Estimates, from a fitted model

Columns: ML-estimated photoelectric threshold [eV]; ML-estimated Young modulus [GPa]
SnH₅CN₂O₃ = 7.20, 30.8
Li₀.₀₆SnCu₁.₉₄S₃ = 5.52, 67
Bi3 Re1 Se8 = 5.48, 43.7
SnH₆C₂N₂Cl₅ = 7.36, 13.3
Mg2 P2 Sr1 = 4.59, 101
Ga₀.₆Fe₀.₄As = 5.10, 124
Cd1 I4 = 6.60, 18.0
CaCuSeF = 4.80, 79
Ba₀.₉₈La₀.₀₂SnO₃ = 6.64, 241
As4 Cd5 Na2 = 4.47, 52
Au2 F2 Hg1 = 6.57, 38.5
HfTe0.9Se1.1 = 5.49, 53
Ga3 Se22 Tl2 V13 = 5.44, 83
NiCSO = 6.71, 41.5
Mg₀.₉₈Ca₀.₀₂Zn₂P₂ [P3̄m1] = 5.27, 105
Ag1 Cl4 Cs1 = 7.16, 13.5